These calculated values have been blurred a little, so none is exact.

For a system consisting of Ir alloyed with H (T = 550 K), the approximate DFT-r2SCAN segregation energy at the most favorable site is about -0.9 eV.
For As in place of N at the interface of AlN on GaN(0001) (2.85×10¹⁴ per cm²), the approximate DFT-r2SCAN ΔE for solute transfer (bulk GaN → bulk AlN) is about 1.67 eV.
Density functional theory with approximate DFT-HSE06 puts the binding energy for EF = Ev + Eg/2 (positive means attraction) for the C(Si)-Al(Si) associate in zincblende silicon carbide at 0.31 eV.
Note on C on N's site next to C on N's site in wurtzite GaN (P63mc): binding energy for C(N)⁻ + C(N)⁻ → (C(N)–C(N))²⁻ (positive means attraction) with approximate DFT-r2SCAN is 0.02 eV.
Entry for the point defect Cuᵢ in m-hafnium dioxide: approximate DFT-HSE06 metastable (0/-) acceptor level below the conduction band = 1.7 eV.
System: a vacancy of O next to a vacancy of O in bixbyite In2O3 (Ia-3); functional: approximate DFT-r2SCAN; lowest energy found relative to the nearest-neighbour configuration for defects 4.64 Å apart in charge state +4: about -0.16 eV.
The table lists the approximate DFT-r2SCAN E_seg (relative to bulk In₀.₅Ga₀.₅As) for interfacial Cd occupying Ga or In lattice sites in the In₀.₅Ga₀.₅As/InP(001) heterostructure (1.43·10¹⁴ at./cm²) as about 0.1 eV.
When Zr on Si's site next to interstitial Li in alpha-quartz SiO2 (P3221) (remark: the host may rearrange around Zr_Si–Li_i(-1)) is treated with approximate DFT-r2SCAN, the (0/-) acceptor level above the valence band is 5.21 eV.
With exchange and correlation described by approximate dielectric-dependent hybrid with spin–orbit coupling, the band offset CBM(second layer) − CBM(first layer) for the SrZr₀.₅Ti₀.₅O₃/KNbO₃ heterojunction grown on SrZr₀.₅Ti₀.₅O₃(001) (remark: this method failed a lab check: barrier for electrons) is about -1.5 eV.
